ML-r2SCAN+rVV10 gives a-(In0.52Al0.48)2O3 (remark: a learned potential made the glass) a mass density (ρ) of 5.26 g/cm^3. ML-r2SCAN+rVV10 gives a-(B0.53Al0.3Y0.17)2O3 (remark: a learned potential made the glass) a mass density (ρ) of 3.05 g/cm^3.